Machine-learning estimates, not calculations

monoclinic HfO2, Lu on the Hf sublattice immediately neighbouring the N interstitial
functional: surrogate HSE06
binding energy associated with Lu_Hf(-1) + N_i(+2) → Lu_Hf–N_i(+1): 0.8 eV

3C-SiC [F-43m], F_i-Li_i complex
functional: estimated HSE06
binding energy (attraction positive) for F_i(-1) + Li_i(+1) → F_i–Li_i(0): 0.94 eV